# Predictions of a model fitted to DFT for known or invented materials (not simulated directly)

- orthorhombic NaTa4GeBiO14 (space group P2_12_12_1): ML-r2SCAN meta-GGA formation energy -2.68 eV per atom
- monoclinic Al8Ga8Mg7CuO32 (space group C2): ML-r2SCAN meta-GGA formation energy -2.72 eV per atom
- rhombohedral Ag2SiAs3 (space group R-3): ML-DFT-LDA formation energy 0.06 eV per atom
- tetragonal Mo2ZnRh5Y2 (space group P4/mbm): ML-r2SCAN meta-GGA formation energy -0.50 eV per atom